formula & space group & theory & result \\
\hline
Rb₂Li₆Ca₃B₂₄F₈ & #123 & ML-r2SCAN+rVV10 & mean sound speed 4.96 km/s \\
Y₂SnZrAs₄ & #10 & ML-DFT (r2SCAN) & permittivity at 633 nm (ε1) 8.5 \\